Machine-learning estimates, not calculations

Task: estimate the ML-estimated r2SCAN+rVV10 result for the cubic SrTiO3(100)/monoclinic ZrSe3(001) interface.
Answer: interface separation energy 0.48 J m⁻²

Q: What does ML-estimated r2SCAN+rVV10 give for Fd-3m LaPt2(111) on R-3 In6WO12(0001) (remark: this method failed a lab check: work of separation)?
A: The interface separation energy is 2.03 J m⁻².

Q: What does ML-estimated r2SCAN+rVV10 give for the rhombohedral Ba2NF(01-12)/M'-GdTaO4(010) interface?
A: The interface separation energy is 0.44 J m⁻².

Q: What does ML-estimated r2SCAN+rVV10 give for the tetragonal CoPt(101)/tetragonal NbAs(103) interface?
A: The interface separation energy is 2.74 J m⁻².

Q: What does ML-estimated r2SCAN+rVV10 give for the tetragonal Sn(101)/cubic CoSi2(110) interface?
A: The interface separation energy is 1.86 J m⁻².

Q: What does ML-estimated r2SCAN+rVV10 give for the tetragonal Nb3Si2(110)/ε-GaSe(0001) interface (remark: this method failed a lab check: work of separation)?
A: The interface separation energy is 1.21 J m⁻².

Q: What does ML-estimated r2SCAN+rVV10 give for the tetragonal Sr2Nb5O9(001)/stannite Cu2CdGeTe4(001) interface (remark: this method failed a lab check: work of separation)?
A: The interface separation energy is 1.04 J m⁻².

Task: estimate the ML-estimated r2SCAN+rVV10 result for the A15 Nb3Te(110)/α-B6O(01-12) interface (remark: this method failed a lab check: work of separation).
Answer: interface separation energy 4.1 J m⁻²

Q: What does ML-estimated r2SCAN+rVV10 give for the cubic ScPt3(110)/orthorhombic AuSn4(110) interface?
A: The interface separation energy is 3.11 J m⁻².

Task: estimate the ML-estimated r2SCAN+rVV10 result for P4/mmm FePt(001) on P63/mmc MoS2(0001) (remark: this method failed a lab check: work of separation).
Answer: interface separation energy 1.79 J m⁻²

Q: What does ML-estimated r2SCAN+rVV10 give for the tetragonal Hf2Si(211)/monoclinic ZrS3(001) interface (remark: this method failed a lab check: work of separation)?
A: The interface separation energy is 2.31 J m⁻².

Q: What does ML-estimated r2SCAN+rVV10 give for a Pb(001)/α-silicon nitride-type Si3N4(10−10) stack (remark: this method failed its lab check)?
A: The work of interfacial separation per unit area is 1.26 J m⁻².